Estimates, from a fitted model

Columns: ML-estimated band gap [electron-volts]; ML-estimated bulk modulus [GPa]; ML-estimated coefficient of thermal conductivity [W m⁻¹ K⁻¹]
Cu0.55Ag0.4InTe1.95Se0.05 (I-42d) = 0.89 39.3 1.54
Tl$_{0.8}$In$_{0.9}$Sn$_{0.1}$S$_2$ (thallium indium tin sulfide) = 2.33 30.7 0.74
EuNiW$_3$Se$_8$ (europium nickel tungsten selenide) = 0.66 60 2.59
NdAlS$_{0.02}$Te$_{2.98}$ = 1.07 39.7 0.71
MgCd$_2$I$_{0.18}$Br$_{5.82}$ = 4.40 21.1 0.85
Al0.89In0.11Te = 1.91 27.7 2.29
copper nickel tin sulfide (Cu$_2$NiSnS$_4$) = 1.22 72 2.79
SiSTe = 2.27 16.1 3.43
V$_{1.92}$Cr$_{0.08}$Cu$_5$O$_{10}$ (vanadium chromium copper oxide) = 1.97 80 2.39
NdAgZnSb$_2$ (neodymium silver zinc antimonide) = 0.21 58 1.39
Ag0.25Li0.75GaTe2 = 1.55 32.8 1.67
LiCd$_2$InS$_4$ (lithium cadmium indium sulfide) = 2.91 48.9 4.30
Te$_2$Ga$_2$Cl$_6$ = 2.98 14.7 0.89
LuLi$_5$Se$_3$I$_2$ (#58) = 3.18 29.0 1.07
CuAl$_{0.78}$Ga$_{0.22}$S$_2$ (copper aluminum gallium sulfide) (#122) = 3.11 97 2.75
Ni$_2$AsF$_{0.4}$Cl$_{0.6}$O$_4$ = 3.72 92 3.84